Approximate values from a learned model for possibly hypothetical materials.

ML-r²SCAN+rVV10 predicts that cubic NbN (100) grown on α-SrBr2 (001) (remark: this method failed a lab check) has a work of interfacial separation of 0.56 J/m2.
ML-r²SCAN+rVV10 predicts that cubic LiBr (100) grown on L-Mg2NF (001) (remark: this method failed a lab check) has a work of interfacial separation of 0.57 J/m2.
ML-r²SCAN+rVV10 predicts that hexagonal CrSb (10-10) grown on 4H SiC (11-20) (remark: this method failed a lab check) has a work of interfacial separation of 1.76 J/m2.
ML-r²SCAN+rVV10 predicts that I4/mcm Mo2B(101) on Cm ScAl3N4(010) [wurtzite (11-20)] (remark: this method failed a lab check) has a work of interfacial separation of 2.48 J/m2.
ML-r²SCAN+rVV10 gives trigonal IrGe4 (10-11) grown on cubic BAs (110) (remark: this method failed a lab check) a work of interfacial separation of 1.59 J/m2.
ML-r²SCAN+rVV10 gives cubic BaMoO3 (111) grown on hexagonal LaSeF (10-10) (remark: this method failed a lab check) a work of interfacial separation of 1.33 J/m2.
ML-r²SCAN+rVV10 gives rhombohedral CsICl2 (01-12) grown on orthorhombic perovskite NaMgF3 (001) (remark: this method failed a lab check) a work of interfacial separation of 0.28 J/m2.
ML-r²SCAN+rVV10 gives orthorhombic CsS (101) grown on antifluorite Rh2P (110) (remark: this method failed a lab check) a work of interfacial separation of 0.88 J/m2.
ML-r²SCAN+rVV10 predicts that P-43m Cu3NbSe4(110) on I4/m Ta4N5(001) (remark: this method failed a lab check) has a work of interfacial separation of 1.14 J/m2.
ML-r²SCAN+rVV10 predicts that Pnma BaSi2O5(100) on F-43m GaSb(100), fit 2 (remark: this method failed a lab check) has a work of interfacial separation of 0.44 J/m2.
ML-r²SCAN+rVV10 predicts that hexagonal MgB2 (10-11) grown on cubic PrH2 (111) (remark: this method failed a lab check) has a work of interfacial separation of 1.68 J/m2.
ML-r²SCAN+rVV10 predicts that hexagonal NiSb (10-10) grown on C-type Gd2O3 (110) (remark: this method failed a lab check) has a work of interfacial separation of 0.78 J/m2.
ML-r²SCAN+rVV10 gives hexagonal Pt2Si3 (0001) grown on tetragonal ZnSnP2 (110) (remark: this method failed a lab check) a work of interfacial separation of 1.78 J/m2.
ML-r²SCAN+rVV10 gives orthorhombic Si2CN4 (100) grown on orthorhombic SrZnO2 (101) (remark: this method failed a lab check) a work of interfacial separation of 1.55 J/m2.
ML-r²SCAN+rVV10 predicts that Fd-3m C(100) on P21/c As2Se3(010) (remark: this method failed a lab check) has a work of interfacial separation of 1.60 J/m2.
ML-r²SCAN+rVV10 predicts that hexagonal SrPd5 (10-10) grown on BeMgTe2 (100) (P-4m2) [zincblende (110)] (remark: this method failed a lab check) has a work of interfacial separation of 1.91 J/m2.